Rough figures, taken from calculations and perturbed at random

According to approximate HSE06, the complex formed by gallium at the hafnium position and lanthanum at the zirconium position (Ga(Hf)–La(Zr)) in monoclinic HZO in #7 (ordered alloy) has an Eb (energy released on pairing) for (Ga(Hf)–La(Zr))⁻² from Ga(Hf)⁻¹ + La(Zr)⁻¹ of 0.24 eV.
According to approximate HSE06, a vacancy of S next to a vacancy of S in zinc-blende ZnS in F-43m has a (+4/+2) CTL above the VBM of 1.22 eV.
According to approximate HSE06, the complex formed by aluminum at the hafnium position and niobium at the hafnium position (Al(Hf)–Nb(Hf)) in monoclinic hafnium oxide in #14 has an Eb (energy released on pairing) for (Al(Hf)–Nb(Hf))⁻¹ from Al(Hf)⁻¹ + Nb(Hf)⁰ of 0.28 eV.
According to approximate HSE06, the complex formed by an arsenic-on-gallium antisite and tellurium at the arsenic position (As(Ga)–Te(As)) in ZB gallium arsenide has an Eb (energy released on pairing) for neutral defects of 0.38 eV.